| formula | space group | theory | predicted minimum direct band gap [eV] |
|---|---|---|---|
| C₁₀H₁₆Ag₂I₄Ti₄ | C2/c, monoclinic | ML-r²SCAN+rVV10 | 1.01 |
| BeGa₂GeO₆ | P2₁/c, monoclinic | ML-r2SCAN | 3.78 |
| CH₄O₂Cl₂ | P2₁2₁2₁, orthorhombic | ML-r²SCAN+rVV10 | 5.02 |
| Mg2Sc2Te5 | Pnma | ML-r2SCAN | 1.16 |
| Li₅Ta₃Tc₂O₂₀ | Cmmm, orthorhombic | ML-HSE06 | 1.74 |
| Au₃Mo₃O₉(VO₄) | R3̄m, rhombohedral | ML-HSE06 | 2.15 |
| Ba₂Gd₂O₅ | P4mm, tetragonal | ML-HSE06 | 3.75 |
| EuY₂S₄ | I4̄2d, tetragonal | ML-HSE06 | 1.83 |